Approximate values from a learned model for known or invented materials (not calculations).

Q: What does ML-r2SCAN+rVV10 give for YCuO2(10-10)/Si(111)?
A: The interface dipole is -1.33 eV.

Q: What does ML-DFT-HSE06 give for Sr2Ca6NbZnO10 (space group Cm)?
A: The α_el is 31.2 Å³ per formula unit.

Q: What does ML-DFT-r2SCAN give for Ca2B2Se5 (space group P212121)?
A: The magnitude of the hydrostatic piezoelectric coefficient d_h is 0.21 pC/N.

Task: estimate the ML-r2SCAN+rVV10 result for ordered GeSe0.5S0.5 (space group Pmn2_1, orthorhombic) (evaluated at temperature T = 300 K).
Answer: ω at 90% κ_ph accumulation 114 cm^-1

Q: What does ML-r2SCAN+rVV10 give for Mo2InSe2S4 (space group R3m, rhombohedral)?
A: The DOS at the Fermi level (SOC included) is 0.235 per eV per atom.

Q: What does ML-DFT-r2SCAN give for Ba2NiO4 (space group I4/mmm, tetragonal)?
A: The cohesive energy per atom is 4.89 eV/atom.

Q: What does ML-DFT-r2SCAN give for the Tl3SbO4(11-20) surface (space group R3m, rhombohedral)?
A: The energy of filled surface states above the top of the valence band is 0.135 eV.

Q: What does ML-r2SCAN+rVV10 give for lithium aluminum telluride (LiAlTe2) (space group Pmn2_1, orthorhombic)?
A: The F_vib including zero-point energy at 600 K is -163 meV atom⁻¹.

Task: estimate the ML-r2SCAN+U shifted to the HSE06 gap result for CoSbO4 (space group Cmcm, orthorhombic).
Answer: direct optical absorption onset E_onset at 10 μm⁻¹ 3.52 eV

Task: estimate the ML-r2SCAN and PBEsol+U result for La4MnOSe6 (space group P6_3mc, hexagonal).
Answer: maximum e_33 over all directions 0.57 C m⁻²

Q: What does ML-r2SCAN+U give for BaCuP2O7 (space group P-1)?
A: The ΔE to next CB (same spin) is 0.02 eV.

Task: estimate the ML-r2SCAN+U result for Ag3Cu2F7 (space group I4/mmm).
Answer: estimated direct gap E_g^dir 1.45 eV